Calculated results with some random noise added

The Sr-on-La substitution adjacent to a vacancy on the La sublattice in rhombohedral LaAlO3 (R-3c) was studied in approximate HSE06 (remark: Sr_La–v_La(-2) has rearranged away from the named sites; the host may rearrange around Sr_La–v_La(-2)), where its binding energy (positive if they attract) (Sr_La(-1) + v_La(-1) → Sr_La–v_La(-2)) equals 0.04 eV.
The nearest-neighbour pair of the Hf-on-In substitution and H at an interstitial site in InGaZnO4 (P2/m) (an ordered alloy) was studied in approximate HSE06, where its equilibrium binding energy at the conduction band's bottom equals 0.1 eV.
The 1NN complex of one Cl atom in place of a host O atom with C substituting for Al in α-Al2O3 (R-3c) was studied in approximate HSE06 (remark: C_Al–Cl_O(-2) can rearrange into a lower defect; C_Al–Cl_O(-2) has rearranged away from the named sites; C_Al–Cl_O can rearrange into a lower defect; the host may rearrange around C_Al(-3)), where its reaction energy gain for C_Al(-3) + Cl_O(+1) → C_Al–Cl_O(-2) equals 3.03 eV.
A complex of B replacing a Si atom and a Mg_Si substitution in β-Si3N4 (P63/m) was studied in approximate HSE06, where its binding energy (positive if they attract) (B_Si(-1) + Mg_Si(-1) → B_Si–Mg_Si(-2)) equals 0.33 eV.
Within approximate HSE06, the O_N-S_N complex in wurtzite GaN is found to have an energy released by the reaction O_N(+1) + S_N(+1) → O_N–S_N(+2) of -0.24 eV.
Within approximate HSE06, S on C's site next to vanadium (V, which isn't a vacancy) on Si's site in 4H-SiC (P63mc) is found to have a pair binding energy (energy cost of separating the pair) for ($\mathrm{S_{C}}$-$\mathrm{vanadium_{Si}}$)$^{3+}$ formed from $\mathrm{S_{C}}^{2+}$ + $\mathrm{vanadium_{Si}}^{1+}$ of 0.34 eV.
A complex of an aluminum atom occupying a hafnium site and niobium on the hafnium site in monoclinic HfO2 was studied in approximate HSE06, where its association energy for Al_Hf(-1) + Nb_Hf(0) → Al_Hf–Nb_Hf(-1) equals -0.08 eV.
The first-neighbour pair formed by Ge occupying one Si site and one Zn atom in place of a host Si atom in diamond cubic Si was studied in approximate HSE06, where its binding energy of the complex formed via Ge_Si(0) + Zn_Si(-2) → Ge_Si–Zn_Si(-2) equals -0.13 eV.
The first-neighbour pair formed by substitutional Ga on the Mg site and a vacancy left by a missing O atom in rock-salt MgO was studied in approximate HSE06, where its binding energy of the pair in charge state +1 equals 0.52 eV.
Within approximate HSE06, F at a site normally held by O and the Hf-on-Si substitution side by side in α-quartz SiO2 (remark: the host may rearrange around F_O(0)) is found to have a neutral binding energy of 0.04 eV.
Zr on Ga's site next to a vacancy of O in β-Ga2O3 (C2/m) was studied in approximate HSE06, where its binding energy (positive if they attract) (Zr_Ga(+1) + v_O(0) + e⁻ → Zr_Ga–v_O(0)) equals -0.02 eV.
A nearest-neighbor pair of P substituting for Ge and C substituting for Ge in germanium was studied in approximate HSE06, where its binding energy (positive if they attract) (C_Ge(0) + P_Ge(+1) + 2 e⁻ → C_Ge–P_Ge(-1)) equals 0.27 eV.
N substituting for O and substitutional N on the O site side by side in bixbyite Y2O3 was studied in approximate HSE06, where its binding energy (positive if they attract) (N_O(+1) + N_O(+2) → N_O–N_O(+3)) equals 4.26 eV.
The nearest-neighbour configuration of an interstitial F atom and a single Sr atom replacing Zr in monoclinic ZrO2 was studied in approximate HSE06 (remark: Sr_Zr–F_i(0) can rearrange into a lower defect; the host may rearrange around Sr_Zr–F_i(0); Sr_Zr–F_i can rearrange into a lower defect; the host may rearrange around Sr_Zr(0); the host may rearrange around F_i(0); F_i can rearrange into a lower defect), where its neutral complex dissociation energy equals 1.8 eV.
A B_Si substitution next to an extra, interstitial hydrogen atom in zircon-type HfSiO4 was studied in approximate HSE06, where its association energy for B_Si(0) + H_i(+1) → B_Si–H_i(+1) equals 0.35 eV.
Within approximate HSE06, a complex of W in place of one Hf atom and an Y atom occupying a Zr site in Hf0.5Zr0.5O2 in hafnia's polar orthorhombic form, with Hf and Zr in alternate (001) planes (remark: some electrons of W_Hf–Y_Zr(-5) may be the host's own; some electrons of W_Hf(-4) may be the host's own) is found to have a defect-pair binding energy for W_Hf(-4) + Y_Zr(-1) → W_Hf–Y_Zr(-5) of -0.3 eV.
A complex of Cu in place of one Ga atom and Ga replacing an As atom in zinc-blende GaAs was studied in approximate HSE06 (remark: Cu_Ga–Ga_As(+2) can rearrange into a lower defect; Cu_Ga–Ga_As can rearrange into a lower defect), where its binding energy with the Fermi level at the valence band's top equals 2.16 eV.
F on O's site next to N on O's site in α-SnO was studied in approximate HSE06, where its binding energy evaluated at the conduction band's bottom equals 0.16 eV.
Within approximate HSE06, Mg on B's site next to Mg on B's site in bulk hexagonal BN (remark: the host may rearrange around Mg_B–Mg_B(+1); Mg_B–Mg_B can rearrange into a lower defect) is found to have a charge-conserving binding energy for Mg_B(0) + Mg_B(+1) → Mg_B–Mg_B(+1) of 2.83 eV.
The Si_In-V_P pair in zinc-blende InP was studied in approximate HSE06, where its binding energy (positive if they attract) (Si_In(+1) + v_P(-1) → Si_In–v_P(0)) equals -0.15 eV.
A complex of S occupying one O site and one Na atom in place of a host Zn atom at nearest-neighbour separation in wurtzite ZnO (P63mc) was studied in approximate HSE06 (remark: a level of Na_Zn may be missing; the host may rearrange around S_O(+2)), where its binding energy (attraction positive) for Na_Zn(-1) + S_O(+2) + 2 h⁺ → Na_Zn–S_O(+3) equals 2.96 eV.